Estimates, from a fitted model

For each compound: ML-estimated band gap [eV]; ML-estimated static dielectric constant; ML-estimated Debye characteristic temperature [kelvins]; ML-estimated heat of formation [eV/atom]
cubic Tl₃IrBr₆O₁₂ [#225] = 2.02, 9.7, 149, -0.49
Na₂ZrH₂Se₂O₆ = 4.16, 9.6, 317, -1.7
potassium hexabromopalladate(IV) = 1.60, 8.4, 142, -1.1
KNaPrTaO₅ = 4.52, 17.0, 356, -3.0
CaP₀.₃₅Rh₀.₆₅O₃ = 1.88, 12.4, 447, -2.4
Fe₂Os₂O₇ = 0.74, 19.1, 477, -1.3
Ru₂S₃ = 0.96, 17.5, 460, -0.56
TiSeO = 0.51, 36.5, 298, -2.2
MgSe₄W = 1.10, 16.4, 202, -0.66
Pr₁.₈Nd₀.₂CoTiO₆ = 1.65, 25.4, 467, -3.2
RbCuCS₃F = 2.32, 8.4, 210, -0.9
AsCeO3 = 2.42, 16.2, 374, -2.7
Li₀.₈₉Ag₀.₁₁AlSe₂ = 3.45, 7.9, 260, -1.2
Li₂PdSn₃S₈ = 1.42, 14.4, 268, -0.74
CsV(AgSe₂)₂ = 1.25, 9.0, 139, -0.64
Co₃Cu₂Si₃Se₁₁ = 1.26, 11.7, 240, -0.46
Ni0.85Cu0.15H2O2 = 3.00, 8.4, 486, -1.1
MoSe₀.₇₉Te₁.₂₁ = 1.17, 16.0, 222, -0.48
AgBi₀.₉₅Sb₀.₀₅P₂S₆ = 1.69, 21.3, 219, -0.31
As₀.₂₉Sb₁.₇₁O₃ = 3.31, 14.4, 251, -1.5
Hg3Br2O8 = 3.62, 12.3, 172, -0.28
K₂SnGeBr₆ = 2.44, 14.2, 137, -1.2
manganese monochloride = 3.01, 8.1, 231, -1.0
Li₂VI₃O₁₁ = 2.56, 13.5, 289, -1.1
YSiSbO₆ = 5.13, 11.1, 570, -2.8
NaYTe₄O₂.₅S₇.₅ = 1.80, 14.9, 201, -0.71
BaEu₂O₄ = 3.62, 20.0, 329, -3.3
InTe₀.₈S₀.₂ = 0.57, 24.5, 167, -0.43
tetragonal Ca₀.₀₅Zn₀.₉₅F₂ [#136] = 8.31, 7.7, 409, -2.7
RbH₂(ClO₃)₃ = 7.87, 5.0, 230, -0.50
RbP₃H₄O₇ = 7.67, 4.81, 283, -1.8
SrAg₃AsSeS₆ = 1.73, 11.1, 202, -0.52